Surrogate-model predictions

Crystal & Functional & Remark & Work of separation [J/m^2] \\
\hline
BAs(111)B with a WN(10-10) overlayer & ML-predicted r2SCAN+rVV10 & this method failed a lab check: work of separation & 1.06 \\
Ba3W2O9(01-12) with a ZrSe2(0001) overlayer & ML-predicted r2SCAN+rVV10 & - & 0.27 \\
WSe2(0001) with a PrCd(100) overlayer & ML-predicted r2SCAN+rVV10 & this method failed a lab check: work of separation & 1.14 \\
R-3m NaLuS2(10-14) on Pbam Bi2Al4O9(010) & ML-predicted r2SCAN+rVV10 & - & 0.47 \\
AgScSe2(10-10) with a BaF2(111) overlayer & ML-predicted r2SCAN+rVV10 & - & 0.89 \\
Cd(0001) on Li2CO3(001) (zabuyelite structure) & ML-predicted r2SCAN+rVV10 & this method failed a lab check: a work of adhesion's change between two substrates & 0.37 \\
Al(111)/Sn-ended orthorhombic perovskite-structured SrSnO3(010) interface & ML-predicted r2SCAN+rVV10 & this method failed a lab check: a work of adhesion's change between two substrates & 2.05 \\
Cu3Sn(100) with a V(110) overlayer & ML-predicted r2SCAN+rVV10 & - & 3.98 \\
Fd-3m Ge(110) on R-3m RbLuS2(10-14) & ML-predicted r2SCAN+rVV10 & - & 0.62 \\
SrGd2O4(100) with a FePd(101) overlayer & ML-predicted r2SCAN+rVV10 & this method failed a lab check: work of separation & 1 \\
AgGaSe2(101) with a TbTe(100) overlayer & ML-predicted r2SCAN+rVV10 & this method failed a lab check: work of separation & 0.95 \\
Rh(001)/rock salt-structured LiCl(110) interface & ML-predicted r2SCAN+rVV10 & this method failed a lab check: a work of adhesion's change between two substrates & 0.77 \\
Ru2Si(100) with a TmAu(110) overlayer & ML-predicted r2SCAN+rVV10 & - & 3.71 \\
TiSi(001) with a WP2(010) overlayer & ML-predicted r2SCAN+rVV10 & - & 1.79 \\
SrO(100) with a Ni2Ge(001) overlayer & ML-predicted r2SCAN+rVV10 & this method failed a lab check: work of separation & 1.31 \\
P21/c MoO2(010) on Fm-3m CoSi2(111) & ML-predicted r2SCAN+rVV10 & - & 1.7 \\
perovskite CaSnO3(001) with a LaInO3(100) overlayer & ML-predicted r2SCAN+rVV10 & - & 2.71 \\
AlSb(111)A with a MgTe(10-10) overlayer & ML-predicted r2SCAN+rVV10 & - & 0.74 \\
PrScO3(100) with a BaSnO3(110) overlayer & ML-predicted r2SCAN+rVV10 & - & 3.02 \\
RuAl(110)/rock salt-structured NbN(110) interface & ML-predicted r2SCAN+rVV10 & this method has passed no lab check, and failed one on pairs that react & 3.83 \\
CuPd(110)/Zr-ended 211 MAX-structured Zr2SnC(0001) interface & ML-predicted r2SCAN+rVV10 & this method has passed no lab check, and failed one on pairs that react & 4.41 \\
ZrN(100) with a HoHg(100) overlayer & ML-predicted r2SCAN+rVV10 & - & 2.32 \\
NiSi(011) with a Pd(111) overlayer & ML-predicted r2SCAN+rVV10 & - & 4.13 \\
NaHoS2(0001) with an AlP(111)A overlayer & ML-predicted r2SCAN+rVV10 & - & 0.81 \\